Surrogate-model predictions

crystal  method  remark  W_sep [J/m^2]
P63/mmc Ti(10-11) on Fm-3m LaMg3(110)  ML-estimated r2SCAN+rVV10  -  2.6
film of delafossite PtCoO₂(01-12) on orthorhombic Ge₂ON₂(100)  ML-estimated r2SCAN+rVV10  this method failed a lab check: work of separation  1.6
Pt(111) on SiC(110) (zinc blende structure)  ML-estimated r2SCAN+rVV10  this method failed its lab check  4.2
film of body-centered cubic Ta(110) on tetragonal AlInAs₂(100) [zincblende (110)]  ML-estimated r2SCAN+rVV10  this method failed a lab check: work of separation  2.7
film of orthorhombic Sr₂Nb₂O₇(010) on rhombohedral KErS₂(10-14)  ML-estimated r2SCAN+rVV10  -  0.8
film of fcc Cu(111) on orthorhombic PdGe(101)  ML-estimated r2SCAN+rVV10  -  2.8
R3c BiFeO3(11-20) on F-43m LuNiSb(110)  ML-estimated r2SCAN+rVV10  -  2.3
film of orthorhombic Cu₂GeTe₃(010) on rhombohedral NaN₃(11-20)  ML-estimated r2SCAN+rVV10  this method failed a lab check: work of separation  0.3